Surrogate-model predictions

| Compound | Functional | Remark | Interfacial work of separation [J/m2] |
|---|---|---|---|
| arsenic trisulfide (010) (P21/c) with a V3B2(201) (P4/mbm) overlayer | ML-predicted r2SCAN+rVV10 | this method failed a lab check: work of separation | 2.6 |
| iridium oxide (110) (P42/mnm) with an YCu5(10-10) (P6/mmm) overlayer | ML-predicted r2SCAN+rVV10 | - | 4.45 |
| P4/mmm TaRu(110) on Fm-3m YN(100) | ML-predicted r2SCAN+rVV10 | this method failed a lab check: work of separation | 2.87 |
| C2/m Ni3Sn4(100) on Fm-3m Th(100) | ML-predicted r2SCAN+rVV10 | - | 3.37 |
| film of CuAu(101) on strontium fluoride (110) | ML-predicted r2SCAN+rVV10 | this method failed a lab check: a work of adhesion's change between two substrates | 0.46 |
| rubidium calcium fluoride (110) (Pm-3m) with a KErTe2(10-14) (R-3m) overlayer | ML-predicted r2SCAN+rVV10 | - | 0.7 |
| R-3m Ba3V2O8(01-12) on P4mm BaTiO3(110) | ML-predicted r2SCAN+rVV10 | - | 1.12 |
| dicalcium silicate (100) (Pnma) with a Sr2Nb5O9(001) (P4/mmm) overlayer | ML-predicted r2SCAN+rVV10 | this method failed a lab check: work of separation | 1.08 |